ML-DFT-r2SCAN predicts that the amorphous SiO$_{2}$/HfO$_{2}$ interface modified by an oxide layer of 75 at.% Na and 25 at.% Te on a cation basis (remark: a learned potential made the glass; this method failed a lab check; the HfO2 is largely crystalline) has a gate threshold voltage shift of -1.372 V.